Surrogate-model predictions

K2SiF6(111) with an Os(10-11) overlayer by ML-r2SCAN+rVV10 (remark: this method failed a lab check: work of separation) -> work per unit area to separate the interface into two free surfaces 0.38 J/m2
SrHfO3(001) with a BeS(110) overlayer by ML-r2SCAN+rVV10 -> work per unit area to separate the interface into two free surfaces 1.95 J/m2
Ag2SO4(011) with an YGa2(10-11) overlayer by ML-r2SCAN+rVV10 (remark: this method failed a lab check: work of separation) -> work per unit area to separate the interface into two free surfaces 1.81 J/m2
Ga2AsP(001) [zincblende (100)] with a Ge(100) overlayer by ML-r2SCAN+rVV10 -> work per unit area to separate the interface into two free surfaces 1.27 J/m2
Im-3m K(111) on Pm-3n Nb3Au(111) by ML-r2SCAN+rVV10 -> work per unit area to separate the interface into two free surfaces 1.15 J/m2
I4/mmm Sr4As2O(001) on Fd-3m Y2Ti2O7(100) by ML-r2SCAN+rVV10 -> work per unit area to separate the interface into two free surfaces 1.68 J/m2
Fd-3m HfMo2(110) on I4/mmm TaNi2(001) by ML-r2SCAN+rVV10 -> work per unit area to separate the interface into two free surfaces 4.73 J/m2
Pm-3m RuAl(100) on Cmcm ScSi(010) by ML-r2SCAN+rVV10 -> work per unit area to separate the interface into two free surfaces 4.37 J/m2